Task: estimate the ML-r2SCAN meta-GGA result for hexagonal Co12Sb3Rh4S (P63mc).
Answer: average acoustic velocity 2.89 km s⁻¹

Task: estimate the ML-HSE06+SOC result for the Al0.9375Ga0.0625As0.6875P0.3125–In0.5Al0.5As0.8125P0.1875 heterointerface, pseudomorphic on InSb(110).
Answer: predicted band gap Eg of In0.5Al0.5As0.8125P0.1875 0.218 eV

Task: estimate the ML-r2SCAN meta-GGA result for tetragonal SnRh5Sc2B2 (P4/mbm).
Answer: energy of formation including the spin-orbit interaction -0.87 eV per atom

Q: What does ML-r2SCAN meta-GGA give for monoclinic Pd8Cu2Pt (C2/m) (remark: probably metallic, and in good metals electrons carry most of the heat)?
A: The amorphous limit of the lattice thermal conductivity is 0.832 W m-1 K-1.

Task: estimate the ML-r²SCAN+rVV10 result for Hf(0001) on Co-ended CoSi(111) (FeSi structure).
Answer: interfacial spacing d 1.60 angstrom

Q: What does ML-r2SCAN meta-GGA give for CuPt2CrO6 (Cmmm)?
A: The average acoustic velocity is 3.11 km s⁻¹.

Task: estimate the ML-r²SCAN+rVV10 shifted to the HSE06 gap result for C12H32Au2F8N2O6 (P-1).
Answer: direct absorption edge (α = 1 μm⁻¹) 4.72 eV

Task: estimate the ML-r²SCAN+U shifted to the HSE06 gap result for monoclinic In4CoB2O10 (P21/c).
Answer: long-wavelength refractive index 1.94

Q: What does ML-r2SCAN meta-GGA give for trigonal Au10V9Sc2La3 (P3m1)?
A: The volume-normalized absorption cross section of a small nanosphere in water (700–1350 nm) is 4.54 μm²/μm³.

Q: What does ML-r²SCAN+U give for Fe2O(NO3)4 (C2)?
A: The site magnetic moment (max.) is 3.84 Bohr magnetons.

Task: estimate the ML-r²SCAN+rVV10 result for tetragonal Y2CaS4 (I-42d).
Answer: maximum phonon frequency 347 cm^-1

Task: estimate the ML-DD-r²SCANH with spin-orbit coupling result for Fr2AcF5 (Pnma).
Answer: difference between the lowest direct and fundamental band gaps (E_dir − Eg) in DD-r2SCANH 0.012 eV